Estimates, from a fitted model

Each compound, then its ML-estimated average atomic volume [Å³]
FeAs3H12F6: 10.7
LaEu2: 45
CaAl6H6N4: 11.0
SrAg2Hg2O4: 17.2
RbTbZr8O8 (P4/mcc): 14.8
CsV2Re2ZnH5O6: 12.4
H4La6SeN2: 19.7
Al4Hg11P4O16: 16.0
Ba3Mg6W2C6O25: 11.6
Fe2NiTe2O10 (P-1): 10.8
NiH8C4O6: 9.2
Li7YTi3Te4O19: 12.2
Dy2BaSrO5 (Immm): 16.1
Tm2W2S2O13: 13.3
Ba5Na0.4Li1.6W3O15: 13.8
Zr2MnBiS2Cl9: 26
Na6Ca10MnSb4O8: 19.8
BaCoGeCl (P4/nmm): 23
Cs2CaFe2PdF14: 16.3
CaMg2CuSn2: 23
Si2Rh: 14.7
C9H4SiP2S2: 14.9
SrZnAsF: 19.3
Sr2Mn7As8Br2O28: 13.9